Throughout this document, values are a machine-learned model's estimates of what the named functional would produce, not calculations or measurements. Some random noise has been added.

Next is the Al(111)/rock salt-structured HfC(110) boundary decorated with 7.1e14 atoms/cm² of F (remark: this method has passed no lab check, and failed one on pairs that react), where ML-predicted r²SCAN+rVV10 puts the work of separation (relaxed separated slabs minus the joined interface, per unit area, with the impurity on its preferred side) at 2.55 J/m².
The ML-predicted HSE06 hybrid DFT value of the interstitial detachment energy (cost of moving the added interstitial far from the cluster, all species neutral) for diamond cubic elemental silicon (Fd-3m, No. 227) containing the Ru_i defect attached to a cluster of three S substituted next to a vacancy is 1.4 eV.
The short answer is that the ML-predicted r²SCAN+rVV10 relaxed film-substrate work of separation for the Ag(001)/FeB-structured HfSi(111) boundary decorated with 1.17 ML of S (remark: this method has passed no lab check, and failed one on pairs that react) is 1.6 J/m².
Question: For the TiN(001)/WC-terminated ζ-Fe2N-structured W2C(110) stack with N at 6.3 atoms per nm² between the layers (remark: this method has passed no lab check, and failed one on pairs that react), what is the film-substrate work of separation (including relaxation, with the impurity remaining on the surface where it is more stable) in ML-predicted r²SCAN+rVV10? Answer: 1.4 J/m².
What does ML-predicted HSE06 hybrid DFT give for the binding energy (positive if they attract) (between neutral defects) of a complex of Y substituting for Ga and vanadium substituting for Ga in monoclinic Ga₂O₃? 0.4 eV.
Going by ML-predicted HSE06 hybrid DFT, the binding energy Eb (isolated defects minus complex) for neutral pair from neutral constituents for La on Zr's site next to interstitial Pd in monoclinic ZrO2 (P21/c) should be about 4.51 eV.
The entry for S occupying one Si site at the interface between WNi4 and Si(110) (remark: an idealized interface) records the ML-predicted r2SCAN meta-GGA dopant segregation energy (positive if the dopant prefers the semiconductor interior to every interface site) as -2.47 eV.
In this work, the binding energy (positive if they attract) (between neutral defects) for a Sb-on-Ge substitution complexed with an interstitial Cr atom in α-quartz GeO$_{2}$ (P3$_{1}$21, trigonal) at the ML-predicted HSE06 hybrid DFT level is about 2.3 eV.
Based on ML-predicted HSE06 hybrid DFT, the binding energy (positive if they attract) (between neutral defects) for an interstitial chromium atom neighboring an interstitial iron atom in zinc-blende SiGe (F-43m, atomically ordered alloy) is estimated at 1.2 eV.
When a layer of Nb(110) on a substrate of scheelite-structured LiYF4(101) with 1.2e15 atoms/cm² of Al sandwiched between them (remark: not checked against measurements) is treated with ML-predicted r2SCAN meta-GGA, the interfacial work of separation is 0.57 J/m².
